Estimated by a model fitted to DFT

With surrogate r2SCAN+rVV10, we obtain for Pm-3m CoAl(100) on C2/m Pt3Si(110) an interface separation energy of 4.6 J/m2. Calculations on a cubic HfW2 (100)/tetragonal Cu2ZnGeSe4 (001) junction with surrogate r2SCAN+rVV10 (remark: this method failed a lab check: work of separation) yield an interface separation energy of 3.4 J/m2. With surrogate r2SCAN+rVV10, we obtain for Pmn21 Cu2ZnSiS4(010) on Fm-3m Li2Se(111) an interface separation energy of 0.3 J/m2. Calculations on a fcc Al (100)/rhombohedral HgIn (01-12) junction with surrogate r2SCAN+rVV10 yield an interface separation energy of 1.3 J/m2. Calculations on a rhombohedral LiPb (01-12)/orthorhombic Ba2ZnAs2 (010) junction with surrogate r2SCAN+rVV10 (remark: this method failed a lab check: work of separation) yield an interface separation energy of 0.7 J/m2. With surrogate r2SCAN+rVV10, we obtain for P63/mmc Ti(0001) on I4/mmm Rb2HgO2(001) (remark: this method failed a lab check: work of separation) an interface separation energy of 0.3 J/m2. With surrogate r2SCAN+rVV10, we obtain for a tetragonal MgF2 (100)/monoclinic La2Si2O7 (001) junction an interface separation energy of 0.9 J/m2. With surrogate r2SCAN+rVV10, we obtain for a Ru (0001) coating on WSi2 (001) (molybdenum disilicide structure) (remark: this method has passed no lab check, and failed one on pairs that react) a work of interfacial separation per unit area of 4.6 J/m2. With surrogate r2SCAN+rVV10, we obtain for a fcc Pb (100)/tetragonal BaTiO3 (100) junction (remark: this method failed a lab check: work of separation) an interface separation energy of 0.6 J/m2. Calculations on a pyroxene-type BiGaO3 (100)/cubic FeSi (100) junction with surrogate r2SCAN+rVV10 yield an interface separation energy of 1.8 J/m2. With surrogate r2SCAN+rVV10, we obtain for a Cu3Au-type PaIr3 (110)/orthorhombic Sb2Se3 (100) junction (remark: this method failed a lab check: work of separation) an interface separation energy of 2.4 J/m2. Calculations on a tetragonal Ni3P (101)/hexagonal Na3P (0001) junction with surrogate r2SCAN+rVV10 (remark: this method failed a lab check: work of separation) yield an interface separation energy of 1.4 J/m2. With surrogate r2SCAN+rVV10, we obtain for a cubic SrTl (111)/tetragonal Ta5Ge3 (110) junction an interface separation energy of 2.1 J/m2. Calculations on a tetragonal Ba2SnO4 (001)/spinel ZnRh2O4 (100) junction with surrogate r2SCAN+rVV10 yield an interface separation energy of 1.7 J/m2. With surrogate r2SCAN+rVV10, we obtain for a tetragonal V3B2 (110)/kagome CoSn (20-21) junction an interface separation energy of 4.3 J/m2. Calculations on a fcc Co (110)/cubic K2O (110) junction with surrogate r2SCAN+rVV10 (remark: this method failed a lab check: work of separation) yield an interface separation energy of 1.5 J/m2. With surrogate r2SCAN+rVV10, we obtain for a monoclinic TaSb2 (20-1)/trigonal Sb2Te (0001) junction an interface separation energy of 0.6 J/m2. Calculations on I4/mmm TiAl3(001) on Pm-3m TmMg(110) with surrogate r2SCAN+rVV10 yield an interface separation energy of 2.7 J/m2. Calculations on a cubic ZrOS (100)/cubic SrTiO3 (110) junction with surrogate r2SCAN+rVV10 yield an interface separation energy of 1.8 J/m2. Calculations on an orthorhombic YGe (001)/tetragonal MoSi2 (101) junction with surrogate r2SCAN+rVV10 yield an interface separation energy of 2.2 J/m2. Calculations on an orthorhombic BaPd (111)/hexagonal MoC (11-20) junction with surrogate r2SCAN+rVV10 yield an interface separation energy of 2.3 J/m2. With surrogate r2SCAN+rVV10, we obtain for a trigonal SrMg2As2 (0001)/cubic GaP (100) junction an interface separation energy of 1.2 J/m2. With surrogate r2SCAN+rVV10, we obtain for a cubic NdSe (100)/tetragonal Ta4N5 (001) junction an interface separation energy of 1.7 J/m2. Calculations on P6/mmm TaB2(0001) on C2/m TaAs2(20-1) with surrogate r2SCAN+rVV10 yield an interface separation energy of 3.8 J/m2. With surrogate r2SCAN+rVV10, we obtain for P4/mmm CoPt(001) on R-3m KLaTe2(10-14) (remark: this method failed a lab check: work of separation) an interface separation energy of 1.8 J/m2. Calculations on Fm-3m Mg2Si(110) on C2/m BaBiO3(111) with surrogate r2SCAN+rVV10 yield an interface separation energy of 3.1 J/m2. Calculations on a matlockite-type PbBrF (001)/tetragonal Cu2CdGeSe4 (001) junction with surrogate r2SCAN+rVV10 yield an interface separation energy of 0.3 J/m2. With surrogate r2SCAN+rVV10, we obtain for an orthorhombic Y3Ge5 (011)/orthorhombic YGe3 (010) junction an interface separation energy of 2.1 J/m2. Calculations on Im-3m Fe(110) on Pnma PrScO3(100) with surrogate r2SCAN+rVV10 (remark: this method failed a lab check: work of separation) yield an interface separation energy of 1.9 J/m2. With surrogate r2SCAN+rVV10, we obtain for a cubic LuPd (110)/body-centered tetragonal In (101) junction an interface separation energy of 1.8 J/m2. With surrogate r2SCAN+rVV10, we obtain for a cubic ZrRu (100)/tetragonal CuGaS2 (110) junction (remark: this method failed a lab check: work of separation) an interface separation energy of 2.6 J/m2. Calculations on an antifluorite Rh2P (110)/rhombohedral RbIO3 (11-20) junction with surrogate r2SCAN+rVV10 (remark: this method failed a lab check: work of separation) yield an interface separation energy of 0.8 J/m2.